Machine-learning estimates, not calculations

silicon, As_Si-Mn_Si complex by ML-HSE06 (remark: shallow levels aren't counted) => thermodynamic charge transition level (+2/+1) from the valence band 0 eV
alpha-Al2O3, Be on the Al site next to C in place of one Al atom by ML-HSE06 (remark: shallow levels aren't counted) => ε(+1/0) referenced to the valence band edge 1.28 eV
rutile SnO2 [P42/mnm], Ge occupying one Sn site and substitutional Al on the Sn site side by side by ML-estimated HSE06 (remark: shallow levels aren't counted) => energy of the 0/-1 transition below the conduction band bottom 1.87 eV
BN [F-43m], first-neighbour pair formed by O occupying one N site and K occupying one B site by ML-predicted HSE06 => binding energy in the neutral charge state 6.59 eV
GaN (gallium(III) nitride), complex of a vanadium interstitial and a Mn substitutional on Ga by ML-HSE06 (remark: shallow levels aren't counted) => (+/0) charge transition level above the VBM 2.63 eV
hexagonal La2O3, nearest-neighbor pair of titanium at a lanthanum site and iron at a lanthanum site by ML-estimated HSE06 (remark: shallow levels aren't counted) => -1/-2 level, VBM-referenced 4.49 eV
SiC [F-43m], As on the C site paired with a C vacancy in charge state +2, 3C by ML-r2SCAN => activation energy for migration 6.01 eV
beta-Ga2O3 [C2/m], As on Ga's site next to Sc on Ga's site by estimated HSE06 => binding energy for E_F pinned at mid-gap 0.1 eV
rutile GeO2, nearest-neighbour configuration of Te at a site normally held by O and an extra Ge atom between lattice sites by estimated HSE06 (remark: shallow levels aren't counted) => location of ε(+6/+4) above the valence band edge 0.16 eV
wurtzite BeO, complex of Si on the Be sublattice and substitutional Ca on the Be site at nearest-neighbour separation by ML-predicted HSE06 => charge-neutral pair binding energy 0.52 eV
zinc-blende ZnSe, complex of substitutional Si on the Se sublattice and an extra, interstitial O atom by ML-predicted HSE06 (remark: shallow levels aren't counted) => -1/-2 ionization level above the VBM 1.74 eV
2H-WS2 [P63/mmc], Fe on W's site next to In on W's site by ML-HSE06 (remark: shallow levels aren't counted) => position of the -1/-2 level above the VBM 0.53 eV
alpha-quartz SiO2 [P3221], extra, interstitial oxygen atom beside fluorine in place of one oxygen atom by estimated HSE06 (remark: shallow levels aren't counted) => ε(+1/0) − E_V 1.49 eV
monoclinic HfO2 [P21/c], In replacing a Hf atom next to Nb at a Hf site by ML-HSE06 => energy lowering upon pairing, In_Hf(-1) + Nb_Hf(-1) → In_Hf–Nb_Hf(-2) -0.16 eV
rock-salt MgO, complex of a S atom occupying an O site and a H atom at an interstitial site by estimated HSE06 (remark: shallow levels aren't counted) => location of ε(+3/+1) above the valence band edge 0.09 eV
monoclinic ZrO2 [P21/c], Hf on Zr's site next to Mn on Zr's site by surrogate HSE06 => association energy for Hf_Zr(0) + Mn_Zr(0) → Hf_Zr–Mn_Zr(0) -0.01 eV
zinc-blende GaP [F-43m], substitutional F on the P sublattice next to a Sn atom occupying a Ga site by ML-estimated HSE06 => energy lowering upon pairing, F_P(-2) + Sn_Ga(+1) → F_P–Sn_Ga(-1) 1.76 eV
ZrSiO4 [I41/amd], La_Zr-Na_Zr complex by ML-estimated HSE06 => E_B (neutral) 0.64 eV
bixbyite In2O3, nearest-neighbour configuration of the O_i defect and one Lu atom in place of a host In atom by estimated HSE06 => binding energy (attraction positive) for Lu_In(0) + O_i(+2) → Lu_In–O_i(+2) 0.41 eV
InGaZnO4 [P2/m], nearest-neighbour pair of the F-on-O substitution and substitutional Ba on the Ga site, an ordered alloy by ML-predicted HSE06 => binding energy at E_F = the conduction band's bottom 0.95 eV
SiGe, ordered as zinc blende (the real alloy is random), P on Si's site next to interstitial K by estimated HSE06 (remark: shallow levels aren't counted) => thermodynamic +2/0 level above the valence band 0.84 eV
Hf0.5Zr0.5O2 in hafnia's polar orthorhombic form, with Hf and Zr in alternate (001) planes, Y-on-Zr substitution adjacent to Te on the O sublattice by ML-estimated HSE06 => binding energy for Te_O(+4) + Y_Zr(-1) → Te_O–Y_Zr(+3) 1 eV
zinc-blende InP [F-43m], nearest-neighbor pair of substitutional Te on the P sublattice and substitutional La on the In sublattice by surrogate HSE06 => binding energy of the neutral pair -0.01 eV
wurtzite AlN [P63mc], substitutional Sn on the Al site immediately neighbouring Ti at a site normally held by Al by ML-estimated HSE06 (remark: shallow levels aren't counted) => ε(0/-1) above the valence band maximum 4.3 eV